Machine-learning estimates, not calculations

1. monoclinic Cu$_6$Sn$_5$(001)/cubic Rh(100) junction: surrogate r2SCAN+rVV10 W$_{sep}$ 3.71 J/m²
2. P63/mcm Ti5Si3(0001) on R-3 SbI3(0001): surrogate r2SCAN+rVV10 (remark: this method failed a lab check: work of separation) W$_{sep}$ 2.03 J/m²
3. Co(0001) on B-ended TiB2(0001) (aluminium diboride structure): surrogate r2SCAN+rVV10 (remark: this method has passed no lab check, and failed one on pairs that react) W$_{sep}$ 5.17 J/m²
4. tetragonal Ca$_4$As$_2$O(101)/trigonal CaCd$_2$As$_2$(10-11) junction: surrogate r2SCAN+rVV10 W$_{sep}$ 1.37 J/m²
5. orthorhombic Ni$_2$Si(101)/orthorhombic Ta$_5$B$_6$(010) junction: surrogate r2SCAN+rVV10 W$_{sep}$ 5.19 J/m²
6. tetragonal ZnF$_2$(110)/cubic CdSe(110) junction: surrogate r2SCAN+rVV10 W$_{sep}$ 0.36 J/m²
7. trigonal Ti$_2$O(0001)/cubic GaAs(111)B junction: surrogate r2SCAN+rVV10 (remark: this method failed a lab check: work of separation) W$_{sep}$ 3.59 J/m²
8. trigonal Li$_2$ZrF$_6$(10-10)/orthorhombic Si$_2$CN$_4$(100) junction: surrogate r2SCAN+rVV10 W$_{sep}$ 0.99 J/m²